Estimated by a model fitted to DFT

crystal; symmetry; case; method; remark; result
β-silicon nitride; #176; Ga at the N position next to O at the N position (Ga_N–O_N); estimated HSE06; shallow levels aren't counted; E(+3/+2) - E_VBM 0.36 eV
anatase TiO2; I41/amd; Ga on Ti's site next to interstitial Ni; ML-estimated HSE06; shallow levels aren't counted; E(+1/0) - E_VBM 2.51 eV